Estimated by a model fitted to DFT

* Fm-3m Co2MnSn(111) on P21/c Ba2Bi2O5(10-1): estimated r²SCAN+rVV10 (remark: this method failed a lab check: work of separation) work of separation 1.7 J/m²
* cubic NbC(100) on a trigonal Sb₂Te(0001) substrate: estimated r²SCAN+rVV10 work of separation 0.68 J/m²
* P63/mmc BaAgP(0001) on R-3m Bi2Te2Se(0001): estimated r²SCAN+rVV10 work of separation 0.75 J/m²
* tetragonal Si₃Ge(112) [diamond structure (110)] on an orthorhombic Y₃TaO₇(100) substrate: estimated r²SCAN+rVV10 work of separation 1.5 J/m²
* tetragonal Ta₄N₅(100) on a hexagonal Ta₂AlC(0001) substrate: estimated r²SCAN+rVV10 work of separation 3.88 J/m²
* tetragonal Pd₄Se(100) on a monoclinic HgCdO₂(11-1) substrate: estimated r²SCAN+rVV10 (remark: this method failed a lab check: work of separation) work of separation 1.53 J/m²
* body-centered cubic Mo(110) on an orthorhombic SrSn(001) substrate: estimated r²SCAN+rVV10 work of separation 2.07 J/m²
* P4/nmm SmSF(001) on F-43m CuBr(110): estimated r²SCAN+rVV10 work of separation 0.63 J/m²
* trigonal TiSe₂(0001) on a cubic Rb₂S(111) substrate: estimated r²SCAN+rVV10 (remark: this method failed a lab check: work of separation) work of separation 0.29 J/m²
* bcc Cs(100) on a face-centered cubic Al(100) substrate: estimated r²SCAN+rVV10 work of separation 0.61 J/m²
* pyrochlore-type La₂Zr₂O₇(110) on a sulvanite-type Cu₃VSe₄(110) substrate: estimated r²SCAN+rVV10 work of separation 0.73 J/m²
* orthorhombic Cu₂SnTe₃(010) on a monoclinic Pt₆Si₅(001) substrate: estimated r²SCAN+rVV10 work of separation 1.5 J/m²
* trigonal SrMg₂Bi₂(0001) on a cubic CsF(110) substrate: estimated r²SCAN+rVV10 work of separation 0.77 J/m²
* cubic YH₂(110) on a cubic GaN(110) substrate: estimated r²SCAN+rVV10 (remark: this method failed a lab check: work of separation) work of separation 1.8 J/m²
* I4/mmm Ba2PbO4(001) on Ia-3 AgSbF6(100): estimated r²SCAN+rVV10 work of separation 0.97 J/m²
* F-43m GaAs(110) on Pnma SrZrO3(010): estimated r²SCAN+rVV10 work of separation 0.88 J/m²